Estimates for ideal, clean interfaces

{"compound": "P6/mmm TiB2(0001) on Immm Rb2PtS2(001)", "method": "ML-estimated r2SCAN+rVV10", "remark": "this method failed a lab check: work of separation", "ideal work of separation (W_sep) [J/m2]": 0.74}
{"compound": "film of BaSiF6(11-20) (R-3m) on Pd3P2S8(0001) (P-3m1)", "method": "ML-estimated r2SCAN+rVV10", "ideal work of separation (W_sep) [J/m2]": 0.12}
{"compound": "film of Tm(0001) (P6_3/mmc) on BaCl2(001) (Pnma)", "method": "ML-estimated r2SCAN+rVV10", "remark": "this method failed a lab check: work of separation", "ideal work of separation (W_sep) [J/m2]": 0.83}
{"compound": "film of PtSe2(0001) (P-3m1) on Ir(100) (Fm-3m)", "method": "ML-estimated r2SCAN+rVV10", "ideal work of separation (W_sep) [J/m2]": 2.02}
{"compound": "Fm-3m Pt(111) on F-43m InP(100)", "method": "ML-estimated r2SCAN+rVV10", "remark": "this method failed a lab check: work of separation", "ideal work of separation (W_sep) [J/m2]": 3.42}
{"compound": "P4/mmm NbIr(101) on Pnma LaBO3(011)", "method": "ML-estimated r2SCAN+rVV10", "remark": "this method failed a lab check: work of separation", "ideal work of separation (W_sep) [J/m2]": 1.82}
{"compound": "film of FeNi3(110) (Pm-3m) on NbTe4(100) (P4/mcc)", "method": "ML-estimated r2SCAN+rVV10", "ideal work of separation (W_sep) [J/m2]": 2}
{"compound": "Fm-3m Co2FeAl(110) on I4/mcm Cr5B3(001)", "method": "ML-estimated r2SCAN+rVV10", "ideal work of separation (W_sep) [J/m2]": 5.26}
{"compound": "film of MgSiAs2(101) (I-42d) on SrF2(110) (Fm-3m)", "method": "ML-estimated r2SCAN+rVV10", "ideal work of separation (W_sep) [J/m2]": 0.68}
{"compound": "film of MgAg(110) (Pm-3m) on Sr4As2O(001) (I4/mmm)", "method": "ML-estimated r2SCAN+rVV10", "remark": "this method failed a lab check: work of separation", "ideal work of separation (W_sep) [J/m2]": 1.03}
{"compound": "P63/mmc Os(10-10) on Fd-3m Bi2Ru2O7(100)", "method": "ML-estimated r2SCAN+rVV10", "ideal work of separation (W_sep) [J/m2]": 2.4}
{"compound": "film of TmN(100) (Fm-3m) on BaZnO2(01-12) (P3_121)", "method": "ML-estimated r2SCAN+rVV10", "ideal work of separation (W_sep) [J/m2]": 0.98}
{"compound": "film of Ti2O(0001) (P-3m1) on K3Bi(0001) (P6_3/mmc)", "method": "ML-estimated r2SCAN+rVV10", "remark": "this method failed a lab check: work of separation", "ideal work of separation (W_sep) [J/m2]": 0.94}
{"compound": "Ta(110) on NbN(110)", "method": "ML-estimated r2SCAN+rVV10", "remark": "this method has passed no lab check, and failed one on pairs that react", "separation work [J/m2]": 4.19}
{"compound": "I4/mmm MoSi2(101) on I4/mmm SrGa4(103)", "method": "ML-estimated r2SCAN+rVV10", "ideal work of separation (W_sep) [J/m2]": 2.03}
{"compound": "film of HfO2(001) (P4_2/nmc) on NaN3(01-12) (R-3m)", "method": "ML-estimated r2SCAN+rVV10", "ideal work of separation (W_sep) [J/m2]": 0.71}
{"compound": "film of PrCuS2(001) (P2_1/c) on KLaO2(0001) (R-3m)", "method": "ML-estimated r2SCAN+rVV10", "ideal work of separation (W_sep) [J/m2]": 0.39}
{"compound": "film of YSi2(10-10) (P6/mmm) on NbGe2(10-10) (P6_222)", "method": "ML-estimated r2SCAN+rVV10", "ideal work of separation (W_sep) [J/m2]": 2.39}
{"compound": "film of LaRh(010) (Cmcm) on CuSbS2(001) (Pnma)", "method": "ML-estimated r2SCAN+rVV10", "remark": "this method failed a lab check: work of separation", "ideal work of separation (W_sep) [J/m2]": 1.71}
{"compound": "Pm-3m HfIr3(100) on P41212 SiO2(001)", "method": "ML-estimated r2SCAN+rVV10", "remark": "this method failed a lab check: work of separation", "ideal work of separation (W_sep) [J/m2]": 2.7}
{"compound": "film of Cu3Ge(001) (Pmmn) on TiS3(001) (P2_1/m)", "method": "ML-estimated r2SCAN+rVV10", "remark": "this method failed a lab check: work of separation", "ideal work of separation (W_sep) [J/m2]": 0.8}
{"compound": "P6/mmm YSi2(10-11) on F-43m InSb(110)", "method": "ML-estimated r2SCAN+rVV10", "remark": "this method failed a lab check: work of separation", "ideal work of separation (W_sep) [J/m2]": 0.8}
{"compound": "I4/mcm Zr2Ni(211) on Pm-3m ZrRu(110)", "method": "ML-estimated r2SCAN+rVV10", "ideal work of separation (W_sep) [J/m2]": 3.97}
{"compound": "I4/mcm Cr5B3(112) on R-3m Ba2NF(10-14)", "method": "ML-estimated r2SCAN+rVV10", "remark": "this method failed a lab check: work of separation", "ideal work of separation (W_sep) [J/m2]": 2.2}